Q: What does ML-r2SCAN meta-GGA give for the (110) surface of GaMg3O4 (Cmmm)?
A: The E_surf is 1.1 J m-2.

Task: estimate the ML-r2SCAN with HSE06 band edges result for Bi_i in BiYS3 (#62) (remark: further charges may be stable).
Answer: (-/0) defect level above the top of the valence band 2.0 eV

Q: What does ML-DD-RSH-CAM give for K_Ba in Ba2YSbO6 (#225) (remark: further charges may be stable)?
A: The (-/0) defect level above the top of the valence band is 1.4 eV.

Q: What does ML-HSE06 hybrid DFT give for Ga6SbPb3AuS14 (#6)?
A: The predicted E_gap is 2.3 eV.

Q: What does ML-r2SCAN meta-GGA give for CaPt2InSi (#129)?
A: The modulus of elasticity in shear is 27 GPa.

Task: estimate the ML-r2SCAN meta-GGA result for Al2SiTe (Pna21).
Answer: formation energy per atom -0.2 eV per atom

Q: What does ML-r2SCAN+D3 give for melt-quenched amorphous Ge16S72Si12 (remark: a learned potential made the glass)?
A: The form. energy is -0.3 eV per atom.

Q: What does ML-HSE06+SOC give for a GaAs/In0.0625Al0.9375As0.625P0.375 heterostructure (substrate: GaAs(110)) (remark: this method failed a lab check)?
A: The VBO (GaAs − In0.0625Al0.9375As0.625P0.375) is 0.7 eV.

Task: estimate the ML-r2SCAN+rVV10 result for Rb3P11 (#60) (for T = 300 K).
Answer: isotope-pure lattice thermal conductivity (LTC) 0.4 W/m-K

Q: What does ML-r2SCAN+rVV10 give for Cs2FeRhS4 (#15)?
A: The electron band mass is 7 m_0.

Task: estimate the ML-r2SCAN with HSE06 band edges result for Ca_i in Ca3Nb2O2(PO4)4 (#2) (defect formation energy minimized over growth conditions) (remark: further charges may be stable).
Answer: E_form (EF at midgap) 0.1 eV

Q: What does ML-r2SCAN meta-GGA give for Lu2Co15Ru2(20-21) surface (#194)?
A: The E_surf is 2.3 J m-2.

Task: estimate the ML-r2SCAN+rVV10 with HSE06 band edges result for a film of Li(110) on KBr(001).
Answer: Schottky barrier to the conduction band 0.9 eV

Q: What does ML-r2SCAN meta-GGA give for BP(110) with a LaTe overlayer?
A: The interfacial energy γ is 1.2 J m-2.

Task: estimate the ML-r2SCAN+rVV10 result for AgSiTe4 (#12).
Answer: bulk elastic modulus 43 GPa

Q: What does ML-r2SCAN meta-GGA give for VRhGe (P4/nmm)?
A: The formation energy per atom is -0.5 eV per atom.